Values estimated by a neural network for known or invented materials (not first-principles results)

[ML-r2SCAN + spin-orbit coupling] Be3Al6PbSe3S10 in P1: r2SCAN band gap with spin-orbit coupling = 2.28 eV
[ML-r2SCAN+rVV10 with HSE06 band edges] Pm-3m TaIr3(100) on F-43m VFeSb(110) (remark: this method failed a lab check): Φ_Bp = 0.65 eV
[ML-DFT (r2SCAN)] In3Mn2Pd in P4/mmm: imaginary relative permittivity (2nk) at 633 nm = 19.8
[ML-DFT (r2SCAN)] Zn2AuAl3 in Cmmm: mean interband ε″ (800–2500 nm) = 47.9